Approximate values from a learned model.

Calculations on rubidium triiodoplumbate (P422, tetragonal) with ML-HSE06 yield an estimated VBM–CBM gap of 2.80 eV.
With ML-r²SCAN+rVV10 with HSE06 band edges, we obtain for R-3m KNdS2(10-14) on R-3c Al2O3(11-23), fit 2 (remark: 4f levels left out) a valence-band edge of KNdS₂ above that of Al₂O₃ of 1.93 eV.
Calculations on C_As in AgAsO₂F₂ (Cmmm, orthorhombic) with an ML model of the study of a defect (r²SCAN, against HSE06's band edges) (remark: further charges may be stable) yield an E_form (mid-gap Fermi level, growth conditions favoring the defect) of 2.68 eV.
Calculations on melt-quenched amorphous La–B–Hf–Ti–O (22.1 at.% La, 6.5 at.% B, 6.5 at.% Hf, 3 at.% Ti and 61.9 at.% O) with ML-r²SCAN with HSE06's shift (remark: a learned potential made the glass; this method failed a lab check) yield an estimated optical band gap (Tauc) of 4.80 eV.
With ML-r2SCAN, we obtain for PtNbO₄(100) (I4₁md, tetragonal) (from the bulk band edges) an ionization potential of 5.91 eV.
Calculations on Ba₃ZnGe₂ (Pnma, orthorhombic) with ML-r2SCAN yield a shear modulus of 15.2 GPa.
With ML-r²SCAN+rVV10 with HSE06 band edges, we obtain for BeO(112̄0) [P6₃mc] on top of PbS(111) [Fm3̄m], lattice match 2 a valence-band edge of BeO above that of PbS of -4.86 eV.
With ML-HSE06 + spin-orbit coupling, we obtain for the CdTe₀.₆₈₇₅Se₀.₃₁₂₅/In₀.₃₇₅Al₀.₆₂₅As₀.₅Sb₀.₅ heterojunction, pseudomorphic on ZnTe(110) (remark: this method failed a lab check) a valence-band edge of CdSe₀.₃₁₂₅Te₀.₆₈₇₅ above that of In₀.₃₇₅Al₀.₆₂₅As₀.₅Sb₀.₅ of -0.22 eV.